Estimates for ideal, clean interfaces

compound	theory	remark	interface separation energy [J m⁻²]
film of tetragonal pentatantalum trisilicide (211) on CsCl-type TbZn(110)	estimated r²SCAN+rVV10	-	3.02
film of α-Pt$_{2}$Si(101) on cubic lanthanum tristannide (100)	estimated r²SCAN+rVV10	-	2.46
Pnma PtSi(100) on P-62m CaAgP(10-10)	estimated r²SCAN+rVV10	this method failed a lab check: work of separation	2.37
film of orthorhombic zirconium digermanide (010) on perovskite yttrium scandate (100)	estimated r²SCAN+rVV10	this method failed a lab check: work of separation	1.39
film of rhombohedral LiPb(11$\bar{2}$0) on triclinic HZO(001) [baddeleyite (001)]	estimated r²SCAN+rVV10	this method failed a lab check: work of separation	1.15
film of fcc copper(100) on hexagonal pentatitanium trisilicide (10$\bar{1}$0)	estimated r²SCAN+rVV10	-	3.84
film of γ′-Cu$_{3}$Al(001) on rhombohedral Sb$_{2}$TeSe$_{2}$(0001)	estimated r²SCAN+rVV10	this method failed a lab check: work of separation	0.76
film of orthorhombic Pt$_{2}$Ge$_{3}$(001) on orthorhombic iridium monosilicide (011)	estimated r²SCAN+rVV10	-	2.94